ML-HSE06 predicts that Ga vacancy in InGaN2 (I-42d) (remark: further charges may be stable) has a transition level above valence band (+1/0) of 1.47 eV.

ML-HSE06 gives an oxygen monovacancy in Sr₄Sb₂O₉ (No. 176) (remark: further charges may be stable) a transition level above valence band (+1/0) of 2.47 eV.

ML-HSE06 predicts that a silicon-on-zinc antisite in Cu₂ZnSiS₄ (No. 31) (remark: further charges may be stable) has a transition level above valence band (+1/0) of 1.02 eV.

ML-r2SCAN with HSE06 band edges gives a platinum substitutional on tin in Cd₂SnSiP₄ (No. 82) (remark: further charges may be stable) a transition level above valence band (+1/0) of 0.49 eV.

ML-HSE06 predicts that a chlorine substitutional on oxygen in molybdenum oxide MoO₃ (No. 62) (remark: further charges may be stable) has a transition level above valence band (+1/0) of 2.30 eV.

ML-r2SCAN with HSE06 band edges gives the hydrogen interstitial in copper aluminum oxide CuAlO₂ (No. 194) (remark: further charges may be stable) a transition level above valence band (+1/0) of 1.03 eV.

ML-HSE06 predicts that a cadmium-on-sulfur antisite in magnesium cadmium sulfide MgCdS₂ (No. 8) (remark: further charges may be stable) has a transition level above valence band (+1/0) of 2.31 eV.

ML-HSE06 gives F on O's site in Ga5Ag3S4O6 (Pna21) (remark: further charges may be stable) a transition level above valence band (+1/0) of 1.87 eV.